Calculated results with some random noise added

formula  space group  system  theory  remark  result
rhombohedral perovskite LaAlO3  -  single La vacancy as a nearest neighbour of Mg on the Al sublattice  approximate HSE06  the host may rearrange around Mg_Al–v_La(+1); a lower state of Mg_Al–v_La(+1) may be missing  binding energy for E_F pinned at the valence band's top 1.04 eV
HfZrO4  Pc  Y substituting for Hf beside a La atom occupying a Zr site, an ordered alloy  approximate HSE06  -  defect-pair binding energy for La_Zr(-1) + Y_Hf(-1) → La_Zr–Y_Hf(-2) -0.04 eV
InGaZnO4  P2/m  aluminum in place of one gallium atom next to tin in place of one gallium atom, an ordered alloy  approximate HSE06  -  binding energy for E_F pinned at the conduction band's bottom 0.01 eV
α-Al2O3  -  Si-on-Al substitution adjacent to C substituting for O  approximate HSE06  -  fixed-charge binding energy (q = +1) 0.8 eV